Calculated results with some random noise added

wurtzite GaN, Fe on Ga's site next to S on N's site; approximate HSE06; complex binding energy with E_F at the conduction band's bottom 0.98 eV
α-Al2O3, one C atom in place of a host Al atom and a single Mg atom replacing Al side by side; approximate HSE06 (remark: C_Al–Mg_Al(-4) has rearranged away from the named sites; the host may rearrange around C_Al–Mg_Al(-4); C_Al–Mg_Al(-4) may not be converged; the host may rearrange around C_Al(-3)); binding energy of the pair in charge state -4 -0.48 eV
4H-SiC, boron on the carbon site next to nitrogen in place of one carbon atom; approximate HSE06; binding energy (positive if they attract) (B_C(-1) + N_C(+1) → B_C–N_C(0)) 0.58 eV
bixbyite In2O3, one F atom in an interstitial position as a nearest neighbour of Zn occupying one In site; approximate HSE06 (remark: Zn_In–F_i(0) can rearrange into a lower defect; the host may rearrange around Zn_In–F_i(0); Zn_In–F_i can rearrange into a lower defect; F_i can rearrange into a lower defect); association energy for Zn_In(0) + F_i(0) → Zn_In–F_i(0) 0.76 eV
Hf0.5Zr0.5O2 in hafnia's polar orthorhombic form, with Hf and Zr in alternate (001) planes, single O vacancy with an empty O lattice site as its nearest neighbour; approximate HSE06; complex binding energy, v_O(-1) + v_O(-1) → v_O–v_O(-2) 0.58 eV
monoclinic HfO2, S_O-V_O pair; approximate HSE06 (remark: S_O–v_O(+8) is lower with its parts further apart; S_O–v_O(+8) has rearranged away from the named sites; S_O–v_O(+8) may not be converged; the host may rearrange around S_O–v_O(+8); the host may rearrange around S_O(+6); S_O(+6) may not be converged; a level of S_O–v_O may be missing); stabilization energy of the pair in S_O(+6) + v_O(+2) → S_O–v_O(+8) -2.16 eV
wurtzite AlN, Zn-on-Al substitution next to the Ca_Al substitutional defect; approximate HSE06; stabilization energy of the pair in Ca_Al(-1) + Zn_Al(-1) → Ca_Al–Zn_Al(-2) -0.34 eV
rutile SnO2, Sb_Sn-H_i pair; approximate HSE06; binding energy evaluated at the conduction band's bottom -0.64 eV